V2TaNi2CuAl2 in P-4m2 | ML-r2SCAN | shear modulus μ: 80 GPa
Ni3Cu5FeAlLa2 in Cmc2_1, No. 36 | ML-r2SCAN | shear modulus μ: 41.9 GPa
Ga4Sc4La5 in I4/m, No. 87 | ML-r2SCAN | shear modulus μ: 21.8 GPa
Mn3Se2S in R-3m, No. 166 | ML-r2SCAN+rVV10 | shear modulus μ: 38.7 GPa
Li10Mn3CdNi6O20 in Pna21 | ML-r2SCAN+U | shear modulus μ: 66 GPa
SnIn2S4 in I4/m, No. 87 | ML-r2SCAN | shear modulus μ: 15.4 GPa
SrNaFrO2 in P2_1/m, No. 11 | ML-r2SCAN+rVV10 | shear modulus μ: 17.8 GPa
Ti6Ac2SrSi2C3O14 in P-1, No. 2 | ML-r2SCAN | shear modulus μ: 71 GPa
Ca6As8Ir3Au in C2/m, No. 12 | ML-r2SCAN | shear modulus μ: 34.3 GPa
Rh3Ru12Ba4SbAs48 in R-3, No. 148 | ML-r2SCAN | shear modulus μ: 76 GPa
LiPt4Bi in C2/m | ML-r2SCAN | shear modulus μ: 41.3 GPa
Mn2ZnS4 in Fd-3m, No. 227 | ML-r2SCAN | shear modulus μ: 26.8 GPa